ML-HSE06 predicts that Mg3HgS4 in Fmmm has a heat of formation of -1.2 eV per atom.